{"formula": "Br12Cs4SbTl", "sg": "I4_1/amd", "xc": "ML-r2SCAN+rVV10", "electron effective mass mn* (density of states) [mₑ]": 0.65}
{"formula": "BiIO6Zn", "sg": "P312", "xc": "ML-r2SCAN + SOC", "conduction band spin-splitting energy [meV]": 86.5}
{"formula": "CaO6TeZn", "sg": "P312", "xc": "ML-r2SCAN+U", "largest phonon band gap [cm-1]": 60}
{"formula": "Co2La4Ru", "sg": "I-42d", "xc": "ML-r2SCAN", "stiffness coefficient c33 [GPa]": 71}